Machine-learning estimates, not calculations

P on Hf's site next to a vacancy of Hf in HfO2 (Pca21) was studied in ML-predicted HSE06, where its pairing energy (isolated defects minus complex) for (P<sub>Hf</sub>–Vac<sub>Hf</sub>)<sup>+1</sup> formed from P<sub>Hf</sub><sup>+1</sup> + Vac<sub>Hf</sub><sup>0</sup> equals 0.99 eV.